# A fitted model's guesses

When Rb3MnGe5Ir6Pd6 (P1) is calculated with ML-DFT-r2SCAN, the maximum plasma energy ħω_p is 2.6 eV.

When Na4CdF6 (R-3c) is calculated with ML-DFT-r2SCAN, the CB1–CB2 separation is 1.8 eV.